| Formula | Space group | System | Functional | Lattice thermal diffusivity [mm²/s] |
|---|---|---|---|---|
| lanthanum orthovanadate | P6_222, #180 | at T = 300 K | ML-r²SCAN | 1.79 |
| NaOSi2Y | R-3m, #166 | at T = 300 K | ML-r²SCAN | 4.1 |
| Ac3NS3 | Pnma, #62 | at T = 300 K | ML-r²SCAN | 1.42 |
| ordered AgAlSe0.5S1.5 | C2, #5 | at T = 300 K | ML-r2SCAN+rVV10 | 0.51 |
| Ga2GeO5 | Pnma | at 300 K | ML-r²SCAN | 2.26 |
| LiMgF3 (lithium magnesium fluoride) | Pnma, #62 | at T = 300 K | ML-r²SCAN | 1.26 |
| perchlorate of potash | I4_1/a, #88 | at T = 300 K | ML-r²SCAN | 0.63 |
| Rb4HgS3 | Cc | at 300 K | ML-r²SCAN | 0.44 |
| BaSnNbN3 | C2 | at 300 K | ML-r²SCAN | 1.73 |
| BeCdO2 | I-42d | at 300 K | ML-r²SCAN | 3.08 |
| La9Lu8Na3O27 | P-62m, #189 | at T = 300 K | ML-r²SCAN | 1.29 |
| CoGa3O6 (cobalt gallium oxide) | R3, #146 | at T = 300 K | ML-r2SCAN+U | 5.4 |
| CdPm2Rb2S7Si | P-1, #2 | at T = 300 K | ML-r²SCAN | 0.61 |
| Ge2HgTe4 | I-4, #82 | at T = 300 K | ML-r2SCAN+rVV10 | 0.67 |
| HgCrRhS4 | Pn-3m | at 300 K | ML-r2SCAN+U | 3.26 |
| PdInTaO6 | P42nm | at 300 K | ML-r²SCAN | 5.5 |
| CuIr2O8P2 | Pcca, #54 | at T = 300 K | ML-r2SCAN+U | 3.28 |
| K2LiP (potassium lithium phosphide) | Cmcm, #63 | at T = 300 K | ML-r2SCAN+rVV10 | 1.30 |
| copper tantalum nitride | I-42d, #122 | at T = 300 K | ML-r²SCAN | 2.64 |
| O6PbSbTl | P312, #149 | at T = 300 K | ML-r²SCAN | 3.06 |
| K2Pt3S4 (potassium platinum sulfide) | Fmmm, #69 | at T = 300 K | ML-r²SCAN | 1.16 |
| Zn5NiO6 (zinc nickel oxide) | C2/m, #12 | at T = 300 K | ML-r2SCAN+U | 2.61 |
| La3NO3 | Pnma, #62 | at T = 300 K | ML-r²SCAN | 1.44 |
| Sr2NbN3 (strontium niobium nitride) | P-1, #2 | at T = 300 K | ML-r²SCAN | 1.58 |